Machine-learning estimates for materials that may not exist

According to ML-HSE06+SOC, ZnS0.4375Te0.5625/Ge on GaAs(001) (remark: this method failed a lab check) has a conduction band offset ΔEc (positive if lower in ZnS0.4375Te0.5625) of -0.39 eV. According to ML-HSE06+SOC, the In0.6875Al0.3125As0.875P0.125/CdSe heterojunction on a (001) InAs0.125P0.875 substrate (remark: this method failed a lab check) has a conduction band offset ΔEc (positive if lower in In0.6875Al0.3125As0.875P0.125) of -0.37 eV. At the ML-HSE06+SOC level, In0.6875Al0.3125P0.875Sb0.125/InAs on InP(001) (remark: this method failed a lab check) shows a conduction band offset ΔEc (positive if lower in In0.6875Al0.3125P0.875Sb0.125) of -0.81 eV. At the ML-HSE06+SOC level, the SiGe (Ge fraction 0.90625)/AlAsP (P fraction 0.75) heterojunction on a (001) Ge substrate (remark: this method failed a lab check) shows a conduction band offset ΔEc (positive if lower in Si0.09375Ge0.90625) of -0.38 eV. According to ML-HSE06+SOC, the AlAsSb (Sb fraction 0.25)/In0.375Al0.625As0.5Sb0.5 heterojunction on a (001) GaSb substrate (remark: this method failed a lab check) has a conduction band offset ΔEc (positive if lower in AlAs0.75Sb0.25) of 0.17 eV. At the ML-HSE06+SOC level, the InAs/InGaAs (In fraction 0.5) heterojunction on a (110) AlSb substrate (remark: this method failed a lab check) shows a conduction band offset ΔEc (positive if lower in InAs) of -0.09 eV. At the ML-HSE06+SOC level, the Ge/In0.3125Ga0.6875As0.8125P0.1875 heterojunction on a (110) InP substrate (remark: this method failed a lab check) shows a conduction band offset ΔEc (positive if lower in Ge) of 0.07 eV. According to ML-HSE06+SOC, the GaAsP (P fraction 0.125)/InGaP (In fraction 0.75) heterojunction on a (001) Si substrate (remark: this method failed a lab check) has a conduction band offset ΔEc (positive if lower in GaAs0.875P0.125) of -0.18 eV.